cubic ZrN (100) with an orthorhombic HfSi2 (021) overlayer
functional: ML-r2SCAN+rVV10
remark: this method failed a lab check
work of separation: 1.8 J m-2